Surrogate-model predictions

With surrogate r²SCAN+rVV10, we obtain for 3C-Ag(100) on W5Si3-type V₅Si₃(100) a work of separation of 2.66 J/m².

With surrogate r²SCAN+rVV10, we obtain for cubic TiC(100) on α-Ti₃SiC₂(101̄2) a work of separation of 3.29 J/m².

With surrogate r²SCAN+rVV10, we obtain for bcc Cr(100) on orthorhombic BaAg₂(011) a work of separation of 1.46 J/m².

Calculations on cubic ZrMo₂(110) on cubic TlBr(110) with surrogate r²SCAN+rVV10 (remark: this method failed a lab check: work of separation) yield a work of separation of 1.56 J/m².

Calculations on orthorhombic Ti₃B₄(001) on hexagonal GaN(101̄0) with surrogate r²SCAN+rVV10 (remark: this method failed a lab check: work of separation) yield a work of separation of 2.56 J/m².

Calculations on cubic Mg₂Sn(110) on NaCl-type KI(110) with surrogate r²SCAN+rVV10 yield a work of separation of 0.47 J/m².

Calculations on Cmcm Hf3AlN(001) on P-4m2 AlGaAs2(001) [zincblende (100)] with surrogate r²SCAN+rVV10 (remark: this method failed a lab check: work of separation) yield a work of separation of 2.26 J/m².

With surrogate r²SCAN+rVV10, we obtain for tetragonal MgF₂(101) on orthorhombic perovskite LaCrO₃(110) a work of separation of 1.33 J/m².

With surrogate r²SCAN+rVV10, we obtain for hexagonal Ti(101̄1) on CuAu-I-type MnPt(001) a work of separation of 4.77 J/m².

Calculations on I4/mcm Mo5Si3(100) on I41md NbAs(001) with surrogate r²SCAN+rVV10 yield a work of separation of 4.85 J/m².

Calculations on B1 NdS(100) on face-centered cubic Al(111) with surrogate r²SCAN+rVV10 yield a work of separation of 1.25 J/m².

Calculations on cubic TiN(100) on rhombohedral CaPtF₆(011̄2) with surrogate r²SCAN+rVV10 (remark: this method failed a lab check: work of separation) yield a work of separation of 1.85 J/m².

Calculations on D03-ordered Fe₃Al(110) on pyrite-type PtAs₂(110) with surrogate r²SCAN+rVV10 (remark: this method failed a lab check: work of separation) yield a work of separation of 3.22 J/m².

With surrogate r²SCAN+rVV10, we obtain for hexagonal Pm(0001) on face-centered cubic Pd(111) a work of separation of 4.36 J/m².

With surrogate r²SCAN+rVV10, we obtain for tetragonal MnIr(101) on rhombohedral Bi(0001) a work of separation of 1.63 J/m².

With surrogate r²SCAN+rVV10, we obtain for Fm-3m LuS(100) on I4/mcm Fe2B(001) a work of separation of 3.12 J/m².

With surrogate r²SCAN+rVV10, we obtain for cubic FeNi₃(100) on cubic SrO(100) (remark: this method failed a lab check: work of separation) a work of separation of 1.2 J/m².

With surrogate r²SCAN+rVV10, we obtain for cubic LaPt₂(111) on rhombohedral GeSb₂Te₄(0001) (remark: this method failed a lab check: work of separation) a work of separation of 1.46 J/m².

With surrogate r²SCAN+rVV10, we obtain for cubic Fe(110) on tetragonal Ba₂ZrO₄(001) (remark: this method failed a lab check: work of separation) a work of separation of 0.57 J/m².

With surrogate r²SCAN+rVV10, we obtain for hexagonal Zn(101̄0) on hexagonal Ru(101̄1) a work of separation of 4.3 J/m².

Calculations on TaN(112̄0) [P6̄m2] on tetragonal TaO₂(100) with surrogate r²SCAN+rVV10 yield a work of separation of 3.31 J/m².

Calculations on cubic Laves phase PrMg₂(100) on hexagonal Ru(101̄0) with surrogate r²SCAN+rVV10 yield a work of separation of 3.8 J/m².

With surrogate r²SCAN+rVV10, we obtain for rhombohedral HgIn(101̄4) on orthorhombic InGaN₂(100) [wurtzite (11-20)] (remark: this method failed a lab check: work of separation) a work of separation of 1.5 J/m².

Calculations on trigonal Sb₂Te(0001) on hexagonal Re(0001) with surrogate r²SCAN+rVV10 yield a work of separation of 1.83 J/m².